Formula	Space group	System	Method	Remark	Transition level above valence band (+1/0) [eV]
Mg2GeI6	P-31m	Gd on Mg's site	ML-r2SCAN+rVV10 with HSE06 band edges	further charges may be stable; 4f levels left out	2.57
Ca$_2$MgO$_3$	P$\bar{3}$m1, #164	substitutional Th on the Mg site	ML-r2SCAN with HSE06 band edges	further charges may be stable	5.42
BLi$_3$S$_3$	Pnma, #62	substitutional Fe on the Li site	ML-r2SCAN with HSE06 band edges	further charges may be stable	2.46
CMgN$_2$	R$\bar{3}$m, #166	substitutional Se on the Mg site	ML-r2SCAN with HSE06 band edges	further charges may be stable	1.38
K2SrP4O12	I-4	N on O's site	ML-r2SCAN with HSE06 band edges	further charges may be stable	0.48
BiInO$_3$	Pnma, #62	substitutional Sn on the Bi site	ML-r2SCAN with HSE06 band edges	further charges may be stable	2.05
Cd$_2$HgMgO$_4$	I$\bar{4}$, #82	substitutional Sn on the Cd site	ML-hybrid DFT (HSE06)	further charges may be stable	1.38
Cd$_3$Te$_4$Zn	P$\bar{4}$m2, #115	interstitial Cd	ML-hybrid DFT (HSE06)	further charges may be stable	1.47
HfS$_3$Sn	Pnma, #62	substitutional Nb on the Hf site	ML-hybrid DFT (HSE06)	further charges may be stable	0.75
Zn3BeO4	Pmn21	Cl on O's site	ML-r2SCAN with HSE06 band edges	further charges may be stable	3.47
As$_2$CaZn$_2$	P$\bar{3}$m1, #164	substitutional vanadium on the Zn site	ML-hybrid DFT (HSE06)	further charges may be stable	0.25
AlBiO$_3$	P2$_1$2$_1$2$_1$, #19	interstitial Al	ML-r2SCAN with HSE06 band edges	further charges may be stable	3.74